Estimates, from a fitted model

For each compound: ML-estimated band gap E_g [electron volts]; ML-estimated bulk modulus K [GPa]; ML-estimated Debye temperature [kelvins]; ML-estimated Young modulus [GPa]
Na3Be3Zn3Sb5, 0.81, 38.2, 228, 48.9
AlBi4S4BrCl6, 1.94, 29.5, 171, 35.3
Sc$_3$FeO$_6$, 2.84, 189, 631, 216
SrMgSnTe$_4$, 0.95, 24.8, 168, 34.4
Sr$_{0.3}$Ca$_{0.3}$Mo$_{0.95}$Pb$_{0.4}$W$_{0.05}$O$_4$, 3.49, 73, 309, 80
CdBr$_{1.5}$Cl$_{0.5}$, 4.76, 21.7, 155, 26.8
La20Mo12S4O63, 2.56, 97, 353, 109
Hg$_3$Bi$_2$(OI$_4$)$_2$, 2.10, 20.4, 103, 23.5
Cs$_2$Dy$_4$Cu$_4$S$_9$, 2.03, 55, 260, 79
YWN$_3$, 2.02, 94, 370, 144
Sb$_2$Pd$_3$S$_8$, 1.46, 24.0, 199, 35.7
Cu$_{1.94}$Li$_{0.06}$ZnSnS$_4$, 1.49, 71, 310, 77
Ba$_2$As$_{0.44}$Sb$_{1.56}$S$_5$, 1.82, 31.8, 211, 42.0
Na$_6$Pd$_2$Se$_7$, 1.23, 27.2, 198, 29.1
Rb$_2$Cd$_{0.17}$Hg$_{5.83}$Se$_7$, 1.11, 31.1, 132, 30.9
strontium bromide iodide, 5.54, 25.4, 156, 29.2
GaS$_{0.94}$Bi$_{0.06}$, 2.23, 34.6, 243, 50
BaMn(GeO$_3$)$_2$, 3.19, 84, 373, 100
Rb$_3$Bi$_{0.8}$Sb$_{1.2}$Br$_9$ (P$\bar{3}$m1, #164), 2.35, 14.1, 132, 18.2
K$_2$S$_{0.95}$Te$_{0.05}$, 2.08, 21.4, 240, 25.9
W$_{0.75}$Mo$_{0.25}$O$_2$, 0.93, 254, 475, 272
Mn2TeCrO7, 2.16, 177, 529, 203
Cr$_{1.54}$Fe$_{0.46}$O$_3$ (R$\bar{3}$c, #167), 2.01, 213, 644, 257
RbSbMo$_4$O$_{12}$, 1.51, 62, 334, 83